Machine-learning estimates, not calculations

ML-r2SCAN+rVV10 gives the interface between Pd(001) and scheelite-structured PbWO4(101) (remark: this method failed a lab check: a work of adhesion's change between two substrates) an interfacial cleavage energy of 0.91 J/m2.
ML-r2SCAN+rVV10 gives monoclinic V2O5(001)/orthorhombic Si2CN4(100) a work of separation (WoS) of 0.49 J/m2.
ML-r2SCAN+rVV10 predicts that fcc Cu(110)/B1 MgO(100) (remark: this method failed a lab check: work of separation) has a work of separation (WoS) of 0.83 J/m2.
ML-r2SCAN+rVV10 gives Cmcm ScGe(111) on P63/mmc La(0001) a work of separation (WoS) of 2.02 J/m2.